Predictions of a model fitted to DFT for real and hypothetical materials.

When Sc$_4$Ni$_2$Pd (R$\bar{3}$m) is calculated with ML-r2SCAN meta-GGA, the Debye temp. is 331 K. When V3Ru3Si2 (R32) is calculated with ML-r2SCAN meta-GGA, the Debye temp. is 564 K. When NiPa$_2$Se$_6$ (C2) is calculated with ML-r2SCAN+rVV10, the Debye temp. is 192 K. We ran ML-r2SCAN+rVV10 on CdSnP2S6 (P1) and found that its Debye temp. is 242 K. We ran ML-r2SCAN meta-GGA on ordered CoSn$_{0.75}$Ge$_{0.25}$ (P4/mmm) and found that its Debye temp. is 346 K. When Tb$_3$Au$_3$Bi$_4$ (I$\bar{4}$3d) is calculated with ML-r2SCAN meta-GGA, the Debye temp. is 196 K. We ran ML-r2SCAN+rVV10 on Na$_{10}$Sr$_2$Cd$_3$Br$_{20}$ (P2/m) and found that its Debye temp. is 187 K. When Hf5Au3 (P4/mmm) is calculated with ML-r2SCAN meta-GGA, the Debye temp. is 224 K.